Compound & Theory & Remark & Mean coordination of the cations \\
\hline
amorphous Ni56Mg28Zr16 oxide & ML-r²SCAN+rVV10 & a learned potential made the glass & 5.00 \\